Approximate values: calculated results with some random noise added.

If you need the E_m (3D, upper bound) for Hf migration by the interstitial mechanism in GeO2 (P3121, α-quartz, charge +4), approximate r2SCAN gives about 1.9 eV.
Applied to Fe incorporated on Al or Ga sites at the Al₀.₂₅Ga₀.₇₅As/GaAs(001) heterojunction interface (1.56×10¹⁴ atoms/cm²), approximate r2SCAN gives the dopant energy when replacing gallium in the seventh atomic layer on the GaAs side, referenced to the principal interface site as about 0.0 eV.
For the E_m along [0 1 0] of the N–vacancy pair moving on the O sublattice in monoclinic ZrO₂ (charge state -1), approximate r2SCAN yields 2.92 eV.
In the case of a substitutional Zn impurity at the Al site complexed with a substitutional Be impurity at the Al site in wurtzite AlN (P6₃mc), the binding energy (positive if bound) for (Be_Al–Zn_Al)⁰ formed from Be_Al⁰ + Zn_Al⁰ from approximate r2SCAN is about 0.82 eV.
At the approximate r2SCAN level, the ΔE_seg (deepest site) for the C impurity in Pd at T = 900 K is -0.28 eV.
Based on approximate r2SCAN with HSE06 band edges, the electron injection barrier for La₃In/ZnTe(110) (remark: this method failed its lab check) is estimated at about 0.92 eV.
Note on a (10-13) grain boundary in Ru with S for its roomy atom and S for its tight atom: segregation energy per point defect with approximate r2SCAN is -1.32 eV.
